Approximate values from a learned model for possibly hypothetical materials (not first-principles results):

When LaSbH2Cl4 (#194) is calculated with ML-HSE06 with spin-orbit coupling, the predicted band gap is 3.64 eV.